Approximate values: calculated results with some random noise added.

For an Al dopant on a Si site complexed with an Al dopant on a Si site in α-quartz SiO2, the binding energy E_b (neutral pair from neutral constituents, positive if bound) expected from approximate DFT-HSE06 is about 0.53 eV.
Evaluating the binding energy E_b (neutral pair from neutral constituents, positive if bound) for a Si dopant on a Hf site complexed with H at an interstitial site in monoclinic HfO2 (P2_1/c, monoclinic) with approximate DFT-HSE06 gives about 0.97 eV.
Going by approximate DFT-HSE06, the binding energy E_b (neutral pair from neutral constituents, positive if bound) for the O vacancy complexed with the Ti vacancy in anatase (TiO2) (remark: the host may rearrange around v_O–v_Ti(0); the host may rearrange around v_Ti(0)) should be about 5.03 eV.
Evaluating the binding energy E_b (neutral pair from neutral constituents, positive if bound) for a Zr dopant on an Al site complexed with a Zr dopant on an Al site in corundum (Al2O3) with approximate DFT-HSE06 gives 1.44 eV.
Result for a Si dopant on an Al site complexed with H at an interstitial site in AlAs, approximate DFT-HSE06 level, binding energy E_b (neutral pair from neutral constituents, positive if bound): 2.52 eV.
Checked the approximate DFT-HSE06 binding energy E_b (neutral pair from neutral constituents, positive if bound) for a Si dopant on an In site complexed with the In vacancy in InP (remark: Si_In–v_In can rearrange into a lower defect; v_In(0) can rearrange into a lower defect; the host may rearrange around v_In(0); v_In can rearrange into a lower defect) and got 1.36 eV.
In approximate DFT-HSE06, the binding energy E_b (neutral pair from neutral constituents, positive if bound) associated with a La dopant on a Hf site complexed with a Si dopant on a Hf site in monoclinic ZrHfO4 (Pc, monoclinic, ordered arrangement of the alloy atoms) is about 1.1 eV.
